# Estimates from a network trained on simulations for real and hypothetical materials

Task: estimate the ML-HSE result for the point defect La_Ba in BaF2 (space group Fm-3m) (remark: further charges may be stable).
Answer: (-/0) CTL above the VBM 8.53 eV

Q: What does ML-r²SCAN+rVV10 give for P63mc AlN(10-10) on R3m MoS2(0001) (remark: this method failed a lab check)?
A: The work of interfacial separation is 0.51 J m-2.

Q: What does ML-r²SCAN+rVV10 with HSE06 band edges give for monolayer GaS supported on Pb(110) (remark: this method failed a lab check)?
A: The n-type Schottky barrier height is 0.42 eV.

Task: estimate the ML-r²SCAN result for the (211) surface plane of Rh4Al3Sb (space group Im-3m).
Answer: work function Φ 4.63 eV

Q: What does ML-r²SCAN+rVV10 with HSE06 band edges give for Rh(111) on CeO2(111) (fluorite structure)?
A: The n-type Schottky barrier height is 0.90 eV.

Task: estimate the ML-HSE result for the point defect O_P in In4As3P (space group Pmm2) (remark: further charges may be stable).
Answer: (0/+) CTL above the VBM 0.65 eV

Q: What does ML-r²SCAN give for Rh3P11 (space group Cm) (at 300 K)?
A: The κL (isotopically pure) is 19.5 W/(m·K).

Task: estimate the ML-r²SCAN+rVV10 result for AgSbTe2 (space group R3m) (remark: without LO-TO splitting).
Answer: top zone-centre optical mode 157 cm⁻¹

Q: What does ML-r²SCAN+U give for MnSn(PO4)2 (space group P21/m)?
A: The formation energy is -2.31 eV/atom.

Task: estimate the ML-r²SCAN result for the (017) surface of La6Zn2O6Te2S3 (space group Imm2).
Answer: specific surface energy 0.72 J m-2

Q: What does an ML model of a dielectric-dependent hybrid with spin–orbit coupling give for the PbTiO3/SrSnxGe1−xO3 (x = 0.5) heterojunction, strained to BaTi0.75Ge0.25O3 (001) (remark: this method failed a lab check)?
A: The barrier height for electrons going from PbTiO3 to SrSn0.5Ge0.5O3 is -0.51 eV.

Q: What does ML-r²SCAN+rVV10 with HSE06 band edges give for a cubic ScAl3(110) contact on cubic ZnSe(111)A (remark: this method failed a lab check)?
A: The n-type Schottky barrier height is 0.81 eV.

Q: What does ML-r²SCAN with HSE06 band edges give for MoSi2 on top of AlGaN2(0001) (remark: this method failed a lab check)?
A: The n-type Schottky barrier height is 1.98 eV.

Task: estimate the ML-HSE result for CaNiO2 (space group Pnma).
Answer: estimated bandgap 3.79 eV

Q: What does ML-r²SCAN give for Sr2AuZn6 (space group P-6)?
A: The incompressibility is 53 GPa.

Q: What does ML-r²SCAN give for UBe13 (space group Fm-3c)?
A: The incompressibility is 115 GPa.